Estimates from a network trained on simulations for known or invented materials.

Crystal, Space group, Case, Theory, Remark, Result
K2NiO6Se2, "C2/m, #12", -, ML-r2SCAN meta-GGA, -, hole mass 9.5 m_e
Cl2MnOSn, "C2/m, #12", -, ML-r2SCAN and r2SCAN+rVV10, -, electronic permittivity 4.52
GaAs0.4375P0.5625/Al0.625Ga0.375As on GaAs(001), -, -, ML-HSE06 + SOC, this method failed a lab check, hole barrier from the first layer into the second 0.20 eV
Al2Zn2O5 gate dielectric on single-layer WS2, -, -, ML-r2SCAN with hybrid band edges, a learned potential made the glass; this method failed a lab check, electron barrier 1.10 eV
BeGe47NiTi47, "Pm, #6", -, ML-r2SCAN meta-GGA, -, estimated band gap 0.00 eV
BaCeSe4, "C2/m, #12", (110)-oriented surface, ML-r2SCAN meta-GGA, -, adsorption energy of H2O by r2SCAN -0.62 eV
"amorphous Te-S-Ag (35 at.% S and 8 at.% Ag, balance Te)", -, -, ML-r2SCAN+rVV10, a learned potential made the glass, formation energy 0.13 eV/atom
NiRuTaTe2, "P21/m, #11", "V(Te)^0, Te-rich regime", ML-r2SCAN+rVV10, -, defect formation energy 2.56 eV
Pt3Sn, "P63/mmc, #194", (10-12)-oriented surface, ML-r2SCAN meta-GGA, -, surface energy 1.44 J/m2
I3N2SbSr6, "C2/m, #12", -, ML-r2SCAN+rVV10, -, mean electron mass 0.56 m_e
Hf0.7Si0.3O1.65 gate dielectric on 4H-SiC, -, -, ML-r2SCAN with hybrid band edges, a learned potential made the glass; this method failed a lab check, electron barrier 1.32 eV
Cu13S2, "P-1, #2", (023)-oriented surface, ML-r2SCAN meta-GGA, -, work function 4.77 eV